Machine-learning estimates, not calculations

Within ML-predicted HSE06 hybrid DFT, Cl on Ge's site next to P on Ge's site in diamond-cubic Ge [Fd-3m] is found to have a binding energy E_b for Cl_Ge[-] + P_Ge[+] -> (Cl_Ge-P_Ge)[0] (energy cost of separating the pair) of 1.29 eV.
Sc on Ge's site next to interstitial vanadium (V, which isn't a vacancy) in α-quartz GeO2 [P3121] was studied in surrogate HSE06 hybrid DFT, where its binding energy E_b for Sc_Ge[-] + vanadium_i[0] -> (Sc_Ge-vanadium_i)[-] (energy cost of separating the pair) equals 0.74 eV.